formula  symmetry  method  remark  result
LaScO3/K0.5Na0.5SbO3 heterojunction on BaSnO3(001)  -  an ML model of a dielectric-dependent hybrid + SOC  this method failed a lab check  hole barrier from LaScO3 into K0.5Na0.5SbO3 0.2 eV
Y3F2In3  No. 189  ML-DFT-r2SCAN  -  predicted energy gap 0.0 eV
I4/mcm CoSn2 (100) on top of Pm-3n Nb3Pt (111)  -  ML-r2SCAN+rVV10  this method failed a lab check  work of interfacial separation 3.3 J m-2
KTa0.5Sb0.5O3/NaTaO3 heterojunction on SrTiO3(001)  -  an ML model of a dielectric-dependent hybrid + SOC  this method failed a lab check  electron barrier from KTa0.5Sb0.5O3 into NaTaO3 -0.8 eV
Na2La2Ti6In10BiSb  No. 70  ML-r2SCAN+rVV10  -  predicted energy gap 0.0 eV
amorphous Hf56Sn44 oxide  -  ML-r2SCAN+rVV10  a learned potential made the glass  E 139 GPa
Ti8C7  Fm-3m  ML-DFT-r2SCAN  -  E_form -1.0 eV atom⁻¹
Ti2N on a GaN (0001) substrate  -  ML-r2SCAN with HSE06 band edges  this method failed a lab check  electron injection barrier 0.7 eV